These calculated values have been blurred a little, so none is exact

According to approximate HSE, Ti on Hf's site next to interstitial F in monoclinic HfO2 (space group P21/c) (remark: Ti_Hf–F_i can rearrange into a lower defect) has an ε(1-/2-) − Ev of 3.99 eV. According to approximate HSE, W on Hf's site next to a vacancy of O in HfZrO4 (space group Pc) (an ordered alloy) has an ε(3+/2+) − Ev of 3.49 eV.